Estimates for ideal, clean interfaces

ML-estimated r2SCAN+rVV10 run on AlAs(110) (F-43m) grown on CsCl(100) (Pm-3m) finished: work of separation = 0.72 J/m²